TlGa3O6 [Pna21]
functional: ML-r2SCAN
m$_{h}$: 7.7 m0

CaBiS2Cl [C2/m]
functional: ML-r2SCAN, averaged at 300 K, over all directions
avg. m$_{h}$*: 1.68 m0

BiGa$_{7}$Al$_{24}$N$_{32}$ [Cm, #8]
functional: ML-r2SCAN
m$_{h}$: 2.82 m0

CaBiInCl$_{6}$ [P6$_{3}$/mmc, #194]
functional: ML-r2SCAN+rVV10
m$_{h}$: 2.15 m0

U$_{7}$V$_{21}$Co$_{4}$Br$_{48}$ [R$\bar{3}$, #148]
functional: ML-r2SCAN+rVV10
m$_{h}$: 24.3 m0

LaYSi$_{9}$B$_{36}$P [Cm, #8]
functional: ML-r2SCAN
m$_{h}$: 1.11 m0

AgTa$_{2}$O$_{6}$ [Pbcn, #60]
functional: ML-r2SCAN
m$_{h}$: 4.0 m0

Ca$_{2}$PaN$_{3}$ [Pnma, #62]
functional: ML-r2SCAN
m$_{h}$: 1.30 m0

CsKCu$_{4}$I$_{2}$Cl$_{4}$ [P2$_{1}$/m, #11]
functional: ML-r2SCAN+rVV10
m$_{h}$: 3.7 m0

UFAtBr [P6$_{3}$/mmc, #194]
functional: ML-r2SCAN+rVV10
m$_{h}$: 17.9 m0

Sr$_{4}$Al$_{6}$SiGe$_{3}$O$_{21}$ [P$\bar{1}$, #2]
functional: ML-r2SCAN
m$_{h}$: 8.4 m0

Cu$_{4}$PbO$_{8}$ [P$\bar{1}$, #2]
functional: ML-r2SCAN+U
m$_{h}$: 3.4 m0